Rough figures, taken from calculations and perturbed at random.

In the approximate r²SCAN with HSE06 band edges description of the PtGe/SiGe(100) contact, the Schottky barrier Φ_p is 0.0 eV.
Next is substitutional Fe on the Al or In site at the In₀.₅Al₀.₅As/InP(001) heterointerface (at a coverage of 1.43 × 10¹⁴ atoms cm⁻²), where approximate HSE06 puts the bulk-to-interface segregation energy ΔE_seg (InP bulk reference) at about 0.0 eV.
The entry for Bi₂Te₂S/phosphorene bilayer records the approximate r²SCAN+rVV10 with HSE06 band edges electron barrier from the bottom layer into the top layer as -1.03 eV.
Our approximate HSE06 estimate of the metastable charge-state transition level (3-/2-) under the CBM for a Ge dopant on an Y site paired with H in an interstitial position in cubic Y₂O₃ (Ia3̄) is about 0.7 eV.
In this work, the energy at the top of the highest solute-atom jump for the Ca–vacancy pair moving on the In sublattice in InP (-4 charge state) (remark: The guest and the vacancy have formal charges of one sign, so they may repel, and be kept together only by the definition) at the approximate HSE06 level is about 0.35 eV.
System: a Σ5(310) grain boundary in Cu with O in hole 1 and O in hole 2 and C in hole 3; functional: approximate r2SCAN; ΔE_seg per defect: -1.1 eV.
In the case of Sn in place of Ge or Si at the interface of Ge on Si(001) (1.69×10¹⁴ per cm²), the partition energy ΔE_part (in Ge relative to in Si) from approximate r2SCAN is -0.1 eV.
If approximate r2SCAN is used for the La–vacancy pair moving on the Y sublattice in bixbyite Y₂O₃ (-3 charge state), the resulting energy at the top of the highest solute-atom jump is about 2.32 eV.
Based on approximate r²SCAN+rVV10 with HSE06 band edges, the electron barrier from the substrate into the film for Sr₃Ti₂O₇(001) deposited on Si₃Ge(110) [diamond structure (100)] is estimated at about -0.62 eV.
For C in place of As at the interface of Al0.25Ga0.75As on GaAs(001) (1.56×10¹⁴ per cm²), the relative energy (As site in bulk-like Al₀.₂₅Ga₀.₇₅As vs. main interface site) expected from approximate HSE06 is 0.0 eV.
Approximate r2SCAN | the B–vacancy pair moving on the Ga sublattice in GaSb (-3 charge state) | ΔE_m for 3D migration | 2.25 eV
The approximate HSE06 result for the binding energy of the complex for neutral defects (> 0 is attractive) of a B dopant on a Ga site paired with a Mg dopant on a Ga site in GaAs is 0.52 eV.
Estimated W_ad (unrelaxed) for monolayer WSSe (Se side down) on NbN(100) (approximate r²SCAN+rVV10): about 0.82 J m-2.
The charge-state transition level (1-/0) referenced to the VBM for a C dopant on an As site paired with H in an interstitial position in c-BAs, according to approximate HSE06, is about 1.05 eV.
The table lists the approximate r2SCAN ΔE_seg per defect for a Σ5(210) iridium grain boundary with boron occupying interstitial position 1 as -2.0 eV.
System: Os-doped Rh at 550 K; functional: approximate r2SCAN; strongest segregation energy: about -0.50 eV.
